Learned estimates of DFT results for real and hypothetical materials (not first-principles results):

| Crystal | Space group | Method | Spin polarisation at Fermi level [%] |
|---|---|---|---|
| Sr5Sc8Ga2Cu10Pd4 | P4/nmm | ML-r2SCAN | 4 |